Provenance: each value below was estimated by a machine-learned model emulating the named method, and none was calculated or measured. Some random noise has been added.

Density functional theory with ML-HSE puts the pairing energy (isolated defects minus complex) for neutral defects for a pair made of Sc on the Ge site and Zn on the Si site in zinc-blende SiGe (ordered alloy phase) at 1.3 eV.
The interstitial trapping energy obtained with ML-HSE for interstitial Li bound to a monovacancy with two Be substituted in its first shell in Si (remark: all defects neutral) is 2.28 eV.
The entry for a single Co interstitial trapped by the dopant-decorated vacancy N4V in Si records the ML-HSE capture energy (drop in energy on adding one neutral interstitial to the neutral cluster) as 0.77 eV.
Estimated interstitial detachment energy (cost of moving the added interstitial far from the cluster, all species neutral) for the N_i defect trapped by a vacant site bordered by four Al in substitutional positions in Si-I (ML-HSE): about 5.2 eV.
What does ML-HSE give for the binding energy for neutral defects (positive if bound) of the O–Br complex (O<sub>Si</sub>–Br<sub>Ge</sub>) in zincblende Si<sub>0.5</sub>Ge<sub>0.5</sub> (ordered alloy)? 2.8 eV.
In the ML-HSE description of a single Al interstitial added to a vacancy decorated with three Bi on adjacent substitutional sites in α-Ge (remark: all defects neutral), the interstitial trapping energy is 2.1 eV.
Checked the ML-HSE attachment energy (one extra neutral interstitial joining a neutral cluster, positive if bound) for the Au_i defect trapped by a complex of one vacancy and three Zn on adjoining lattice sites in diamond cubic Si (Fd-3m) and got about 4.1 eV.
For diamond cubic Si (Fd-3m) containing an interstitial Cu atom attached to the Te4V cluster, ML-HSE gives the trapping energy (energy released when the neutral cluster binds one more neutral interstitial) as 0.75 eV.
Modelling the Ni(Si)-Re(Ge) associate in zinc-blende SiGe (F-43m, #216, chemically ordered alloy) with ML-HSE, one finds that the E_bind (> 0 is attractive) for neutral defects is 0.7 eV.
ML-HSE puts the E_bind (neutral pair from neutral constituents, positive = bound) for the Nb(Si)–Zr(Si) center in Si (silicon) at 2.58 eV.
The ML-HSE number for the binding energy of the complex (neutral pair from neutral constituents, positive means attraction) of Cd on Ge's site next to F on Ge's site in diamond-cubic Ge (Fd-3m) is 1.76 eV.
